Estimates for ideal, clean interfaces

When the IrSi(101) (Pnma)/ZrO2(101) (P4_2/nmc) interface is calculated with ML-estimated r2SCAN+rVV10 (remark: this method failed a lab check: work of separation), the work per unit area to separate the interface into two free surfaces is 1.29 J/m2.
We ran ML-estimated r2SCAN+rVV10 on Cmcm NiB(110) on Pm-3m ScAl3(100) and found that its work per unit area to separate the interface into two free surfaces is 3.8 J/m2.